We used a machine-learned model to estimate what the named method would give for every value below; these are not calculations or measurements. Some random noise has been added.

Property: relaxed film-substrate work of separation; system: Nb(110) on ZrO2(100) (polar orthorhombic hafnia structure) with 3.9 atoms of P per square nanometre trapped beneath the film (remark: not checked against measurements); ML-r2SCAN value: 1.5 J/m².
Checked the ML-r2SCAN+rVV10 relaxed separation energy per unit area for the Co(0001)-on-ThO2(111) (fluorite structure) interface carrying 2.1 atoms/nm² of F (remark: this method failed a lab check: a work of adhesion's change between two substrates) and got about 1.0 J/m2.
If you need the relaxed separation work (lower of the values for leaving the impurity on the film or on the substrate) for the W(110)/WSi2(110) (molybdenum disilicide structure) junction incorporating an amount of Mg equivalent to 0.85 ML (remark: this method has passed no lab check, and failed one on pairs that react), ML-r2SCAN+rVV10 gives 3.1 J/m².
For the Sc interstitial bound to the vacancy-dopant cluster Se4V in Si (Fd-3m), ML-HSE06 gives the incremental binding energy (separate cluster and interstitial minus the combined complex, all neutral) as about 1.2 eV.
Note on a pair of adjacent defects in CdTe comprising the N-on-Te substitution and the Au interstitial: neutral complex binding energy with ML-HSE06 is 0.94 eV.
Checked the ML-HSE06 pair binding energy (energy of the isolated neutral defects minus that of the neutral pair) for the first-neighbour pair formed by one Na atom in an interstitial position and a single Sn atom replacing C in C (Fd-3m) and got -0.2 eV.
The best-site segregation energy obtained with ML-r2SCAN for the O interstitial at the Er/Si(001) interface (remark: an idealized interface) is about -3.45 eV.
In this work, the work of adhesion (energy per area to part the interface into relaxed surfaces, leaving the impurity where the energy is lower) for Be(0001)/rhombohedral MoB2-type MoB2(10-14) with Cl at a coverage of 1/2 ML between film and substrate (remark: this method has passed no lab check, and failed one on pairs that react) at the ML-r2SCAN+rVV10 level is 1.2 J/m².
Based on ML-r2SCAN, the energy of segregation (dopant at the optimal interface site minus dopant in the semiconductor) for the MoNi3 (relaxed from COD 1522820)/Si(110) interface with an interstitial O atom (remark: an idealized interface) is estimated at -0.95 eV.
The ML-r2SCAN+rVV10 data give the work of separation for the Cu(001)/TaN(001) (rock salt structure) interface after the addition of B at 0.75 monolayer coverage (remark: this method has passed no lab check, and failed one on pairs that react) as 3.7 J/m2.
If you need the relaxed separation work (lower of the values for leaving the impurity on the film or on the substrate) for Ir(111) on SrF2(110) (fluorite structure) with 0.27 ML of B between them (remark: this method failed a lab check: a work of adhesion's change between two substrates), ML-r2SCAN+rVV10 gives 1.2 J/m2.
Question: For Zr on Ge(111) with the Ni interstitial at the interface (remark: an idealized interface), what is the segregation energy (minimum dopant energy over interface sites minus its energy within the semiconductor) in ML-r2SCAN? Answer: -1.93 eV.
ML-r2SCAN+rVV10 predicts the relaxed work of separation for an overlayer of Ru(0001) on Si-ended La2SiO5(010) (X1 oxyorthosilicate structure) with 8.1 atoms/nm² of O at the buried interface (remark: this method failed a lab check: a work of adhesion's change between two substrates) to be 0.8 J/m2.
According to ML-r2SCAN+rVV10, the work of separation for Pd(111) on KTaO3(110) (cubic perovskite structure) with F at a dose of 8.9e14 cm^-2 trapped beneath the film (remark: this method failed a lab check: a work of adhesion's change between two substrates) equals 2.03 J/m2.
If ML-r2SCAN+rVV10 is used for K(110)/TiN(110) (rock salt structure) with F at an areal density of 2.6 nm^-2 between film and substrate (remark: this method has passed no lab check, and failed one on pairs that react), the resulting relaxed work of separation (cost per unit area of detaching the film, with the impurity on the more favourable face) is 1.2 J/m2.
System: Li on the Zn sublattice immediately neighbouring one Al atom in an interstitial position in ZnS (F-43m); functional: ML-HSE06; association energy (energy released on pairing, with all species neutral): 4.4 eV.
[ML-r2SCAN] The best-site segregation energy for substitutional P in the interfacial region of TaC/SiGe(001) (remark: an idealized interface) is -1.37 eV.
The predicted work of separation (relaxed, with the impurity staying on whichever surface gives the lower energy) for an overlayer of AgMg(110) on Si-ended Ti3SiC2(0001) (312 MAX structure) with N at an areal density of 7.8 nm^-2 at the buried interface (remark: this method has passed no lab check, and failed one on pairs that react), using ML-r2SCAN+rVV10, is 1.2 J/m2.
